Estimated by a model fitted to DFT

Q: What does estimated r²SCAN+rVV10 give for CaHCl(001) [P4/nmm] with a SrTl(100) [Pm-3m] overlayer (remark: this method failed a lab check: work of separation)?
A: The work of separation (WoS) is 0.27 J m-2.

Task: estimate the estimated r²SCAN+rVV10 result for P4/mmm MnGa(001) on P4/nmm LaCuOSe(102) (remark: this method failed a lab check: work of separation).
Answer: work of separation (WoS) 1.68 J m-2

Q: What does estimated r²SCAN+rVV10 give for ZrSiO4(100) [I4_1/amd] with a ZrGeO4(112) [I4_1/a] overlayer?
A: The work of separation (WoS) is 1.77 J m-2.

Task: estimate the estimated r²SCAN+rVV10 result for K2O(111) [Fm-3m] with a Mg4Nb2O9(0001) [P-3c1] overlayer.
Answer: work of separation (WoS) 0.76 J m-2

Q: What does estimated r²SCAN+rVV10 give for Fm-3m Au(100) on Pnma Ru2Si(001)?
A: The work of separation (WoS) is 2.77 J m-2.

Q: What does estimated r²SCAN+rVV10 give for Hf(0001) [P6_3/mmc] with a HfN(100) [Fm-3m] overlayer?
A: The work of separation (WoS) is 2.97 J m-2.

Task: estimate the estimated r²SCAN+rVV10 result for the Ta2C(0001)–Tl(0001) interface (remark: this method has passed no lab check, and failed one on pairs that react).
Answer: interfacial cleavage energy 2.28 J m-2

Q: What does estimated r²SCAN+rVV10 give for P63/mcm Y5Si3(0001) on R-3m Bi2Te2S(0001) (remark: this method failed a lab check: work of separation)?
A: The work of separation (WoS) is 2.05 J m-2.

Task: estimate the estimated r²SCAN+rVV10 result for CaSnO3(10-14) [R-3] with an YB6(110) [Pm-3m] overlayer (remark: this method failed a lab check: work of separation).
Answer: work of separation (WoS) 2.64 J m-2

Task: estimate the estimated r²SCAN+rVV10 result for C2/c Pd5B2(201) on P42/mnm IrO2(100).
Answer: work of separation (WoS) 2.48 J m-2

Q: What does estimated r²SCAN+rVV10 give for Ga(010) on MgSiN2(100) (β-NaFeO2 structure) (remark: this method failed its lab check)?
A: The interfacial cleavage energy is 1.86 J m-2.

Q: What does estimated r²SCAN+rVV10 give for R32 Ni3S2(10-11) on I-42d ZnSiAs2(100) (remark: this method failed a lab check: work of separation)?
A: The work of separation (WoS) is 0.78 J m-2.